ML-r2SCAN+rVV10 with HSE06 band edges gives Immm K2PtS2(011) on R-3 MgPdF6(01-12) a band offset VBM(K2PtS2) − VBM(MgPdF6) of 3.0 eV.

ML-r2SCAN+rVV10 with HSE06 band edges predicts that Ge(110)/SrN2O6(110) has a band offset VBM(Ge) − VBM(SrN2O6) of 5.1 eV.

ML-r2SCAN with HSE06 band edges predicts that substitutional N on the O site (N_O) in ZnCO3 (R-3c) (remark: further charges may be stable) has a (+/0) donor level above the valence band of 0.4 eV.

ML-DFT (r2SCAN) gives IrRu/HfO2, interfacial oxygen 7 nm⁻² (remark: a learned potential made the glass; this method failed a lab check) a Φm,eff of 5.7 eV.

ML-hybrid DFT (HSE06) predicts that Ge on Hf's site in Hf2N2S (P-3m1) (remark: further charges may be stable) has a (+/0) donor level above the valence band of 0.0 eV.

ML-HSE06 + spin-orbit coupling predicts that Zn0.875Cd0.125Se/ZnSe0.5Te0.5 on Zn0.875Cd0.125Se(001) (remark: this method failed a lab check) has a band offset VBM(Zn0.875Cd0.125Se) − VBM(ZnSe0.5Te0.5) of -0.7 eV.

ML-DFT (r2SCAN) predicts that AlAgSi7P2 (P2_1/m) (temperature: 300) has a mean κ_lat at room temperature with no phonon–isotope scattering (r2SCAN phonon BTE) of 7 W/mK.

ML-DFT-PBEsol predicts that Ir3Si(221) (Pm-3n) has a work function of 5.2 eV.

ML-DFT (r2SCAN) predicts that SnAg4Ba (F-43m) has a predicted energy gap of 0.0 eV.

ML-DFT (r2SCAN) predicts that Si0.65Sc0.22Al0.13O1.17N0.43 glass (remark: a learned potential made the glass) has a ΔE_form of -2.5 eV/atom.

ML-hybrid DFT (HSE06) predicts that Ge4H18C23N16O2 (Pnma) has a predicted energy gap of 4.6 eV.

ML-r2SCAN+U gives FeZnLuS4(11-20) (R3m) an ionization potential of 5.9 eV.

ML-r2SCAN+rVV10 gives amorphous Zn76Hf24 oxide (remark: a learned potential made the glass) a material density of 6.8 g/cm^3.

ML-r2SCAN+rVV10 gives a PtTe contact to 1L-SnSe2 a work per unit area to rigidly separate the interface of 0.3 J/m^2.

ML-DFT (r2SCAN) predicts that AlZn4 (P2_1/m) has an ωp of 8.9 eV.

ML-DFT (r2SCAN) gives GaPdLaO6 (P312) (remark: without LO-TO splitting) a maximum zone-center phonon frequency (no LO-TO splitting) of 662 1/cm.